Properties predicted by machine learning for possibly hypothetical materials (not calculations):

ML-r²SCAN predicts that NiH(OH) [P4/nmm, no. 129] has a Young's modulus (Y) of 73 GPa.
ML-r²SCAN+rVV10 predicts that ZnAl2Te4 [P-42m] has a Young's modulus (Y) of 57 GPa.
ML-r²SCAN+U gives Li4La8NbSb3O24 [P-1, no. 2] a Young's modulus (Y) of 158 GPa.
ML-r²SCAN+U predicts that Na3GaCr2O6 [C2/m, no. 12] has a Young's modulus (Y) of 217 GPa.